At the ML-DFT (r2SCAN) level, Sr15MgNbZn4Pt12 in P6/mmm shows a lowest free-carrier plasma energy of 1.60 eV.
According to ML-DFT (r2SCAN), HfTiSn in P-62m has a lowest free-carrier plasma energy of 1.51 eV.
At the ML-DFT (r2SCAN) level, Sr4RhGa in I422 shows a lowest free-carrier plasma energy of 1.80 eV.
At the ML-DFT (r2SCAN) level, ZrAuZn in P-62m shows a lowest free-carrier plasma energy of 1.24 eV.
According to ML-DFT (r2SCAN), Ba2Mg12In7 in P-3 has a lowest free-carrier plasma energy of 2.80 eV.
According to ML-DFT (r2SCAN), Sc3NbC4 in Cmmm has a lowest free-carrier plasma energy of 3.92 eV.
At the ML-DFT (r2SCAN) level, Co2Ga5 in P63/mmc shows a lowest free-carrier plasma energy of 1.63 eV.
At the ML-DFT (r2SCAN) level, Ca3Ni2Ga4 in R-3m shows a lowest free-carrier plasma energy of 3.12 eV.
At the ML-DFT (r2SCAN) level, La3MnC4 in C2/m shows a lowest free-carrier plasma energy of 1.90 eV.
According to ML-DFT (r2SCAN), YCu6In6 in Immm has a lowest free-carrier plasma energy of 4.91 eV.
According to ML-DFT (r2SCAN), NiPdZn in Pm has a lowest free-carrier plasma energy of 4.31 eV.
At the ML-DFT (r2SCAN) level, Y2PdB in Cmm2 shows a lowest free-carrier plasma energy of 1.76 eV.